Throughout this document, values are a machine-learned model's estimates of what the named functional would produce, not calculations or measurements. Some random noise has been added.

The binding energy (energy released when two neutral defects form a neutral pair) obtained with estimated HSE06 for a complex of As on the Si sublattice and the Sr-on-Si substitution at nearest-neighbour separation in Si (Fd-3m) is about 2.0 eV.
At the estimated r2SCAN level, the interfacial work of separation (both surfaces relaxed, impurity retained by the one that binds it more strongly) for the Zn(0001)/CrB-type NbB(111) stack with 0.29 ML of Cl between the layers (remark: not checked against measurements) is 0.3 J/m2.
This section concerns substitutional Te on the Si site at the plane of contact between amorphous SiO1.22N0.52 and Si(001) (remark: an idealized interface; a learned potential made the glass), whose dopant segregation energy in estimated r2SCAN is -0.5 eV.
For the binding energy (drop in energy from two distant neutral defects to one neutral pair) of the nearest-neighbour configuration of one Ti atom adsorbed on the sheet and one Fe atom in place of a host W atom in monolayer WSe2, estimated HSE06 yields 3.42 eV.
In the case of Ni at an interstitial site directly beside Pd on a host lattice site in silicon, the pair binding energy (neutral charge states, negative if unbound) from estimated HSE06 is 1.6 eV.
The value we adopt for the estimated r2SCAN best-site segregation energy (interface minus semiconductor interior) of Pd at an interstitial site at the boundary between Si(001) and a film of amorphous In0.9P0.1O1.6 (remark: an idealized interface; a learned potential made the glass) is -1.1 eV.
